Estimates, from a fitted model

# ML-estimated lattice parameter c [Å]; ML-estimated Debye temperature θ_D [K]; ML-estimated average volume per atom [Å³ per atom]; ML-estimated thermal conductivity [W/(cm K)]
EuF6Si (R-3, No. 148) | 11.83 283 13.99 0.0232
Tb0.47La0.53 (P63/mmc, No. 194) | 16.02 152 34.3 0.097
K6CeN9O27 (R-3c) | 12.14 248 14.79 0.0134
Fe2(SO3)3 (P63/m, No. 176) | 8.49 371 13.06 0.0289
Cs0.08Rb0.02HfSe2 (P-3m1) | 9.91 169 27.5 0.0280
Mg13Co3 (R-3c) | 7.74 392 19.61 0.198
YbSnGa (P6/mmm, No. 191) | 6.63 220 24.0 0.124
Mg12Ca (I4/mmm, No. 139) | 8.39 389 24.9 0.54
Hf2Se (P63/mmc, No. 194) | 10.46 289 20.4 0.107
TbBr2Te2 (P-3m1, No. 164) | 11.81 149 33.2 0.0102
Nb5Ga4Si4 (I4/m) | 5.02 459 15.54 0.125
Ba2.7Ni11.3As7 (P-6, No. 174) | 4.310 291 16.23 0.122
Ca2GeSnSe4 (P4/mmm, No. 123) | 8.54 235 25.9 0.0097
NaFO4 (I41/amd) | 9.57 279 13.28 0.0205
Eu2Ti3Ag2O10 (I4/mmm, No. 139) | 11.62 414 12.15 0.0249
Au4SnAs10 (R3m) | 17.39 239 21.9 0.0192